Estimates only: a machine-learned model predicted what each named method would give, and no value below is a calculation or measurement. Some random noise has been added.

At the ML-DFT-HSE06 level, the vacancy-dopant cluster binding energy (amount by which the neutral cluster lies below all its isolated neutral parts) for the Se2N2V cluster in Si (silicon) is about 10.2 eV.
Method: ML-DFT-HSE06; property: binding energy of the complex (neutral defects, isolated defects minus complex); structure: In on Ge's site next to Nb on Si's site in zinc-blende SiGe (F-43m, an ordered alloy); value: about 1.1 eV.
For a vacant site bordered by four Sn in substitutional positions in diamond cubic silicon (Fd-3m) after capturing a single Al interstitial, the capture energy (drop in energy on adding one neutral interstitial to the neutral cluster) at the ML-DFT-HSE06 level of theory is 2.62 eV.
Note that the ML-DFT-HSE06 interstitial trapping energy (energy before capture minus energy after, neutral charge states throughout) for the complex formed when the Pt interstitial joins a dopant-vacancy complex of composition Sb4V in germanium (Ge) is 2.1 eV.
In the ML-DFT-HSE06 description of a defect pair of interstitial vanadium and interstitial Fe in α-germanium, the binding energy (positive if they attract) (between neutral defects) is 2.5 eV.
The ML-DFT-HSE06 functional places the binding energy for neutral pair from neutral constituents (isolated defects minus complex) for a nearest-neighbor O_Si–N_i pair in silicon at about 2.41 eV.
The table lists the ML-DFT-HSE06 binding energy (positive if they attract) (between neutral defects) for Mo at an interstitial site adjacent to As on a lattice site in diamond-cubic Ge (#227) as 0.3 eV.
Modelling Li at an interstitial site bound to the vacancy-dopant cluster Sn3V in germanium (remark: all defects neutral) with ML-DFT-HSE06, one finds that the binding energy of the added interstitial is 1.0 eV.
System: a complex of interstitial Ag and interstitial Ag (Ag_i–Ag_i) in germanium (Ge); functional: ML-DFT-HSE06; complex binding energy for neutral defects (energy cost of separating the pair): about 0.8 eV.
Method: ML-DFT-HSE06; property: binding energy Eb (neutral pair from neutral constituents, energy cost of separating the pair); structure: selenium incorporated on the germanium sublattice complexed with gold at an interstitial site in zinc-blende Si0.5Ge0.5 (an ordered alloy); value: 1.1 eV.
Density functional theory with ML-DFT-HSE06 puts the E_bind for neutral defects (energy cost of separating the pair) for a nearest-neighbor Ca_Si–Cl_i pair in Si at about 2.4 eV.
Here the E_b (positive if bound) for neutral pair from neutral constituents for interstitial Na next to a substitutional W atom in diamond-cubic germanium is given by ML-DFT-HSE06 as 1.0 eV.
We report the ML-DFT-HSE06 complex binding energy (neutral defects, positive = bound) for Ba on Ge's site next to interstitial Ta in zinc-blende SiGe (F-43m, an ordered alloy) as 1.87 eV.
With exchange and correlation described by ML-DFT-HSE06, the Eb for neutral pair from neutral constituents (positive = bound) for In on Si's site next to Nb on Si's site in zinc-blende SiGe (F-43m, an ordered alloy) is 1.50 eV.
Evaluating the binding energy (positive if they attract) (between neutral defects) for a Mn interstitial defect neighboring a vanadium substitutional in Ge with ML-DFT-HSE06 gives 1.8 eV.
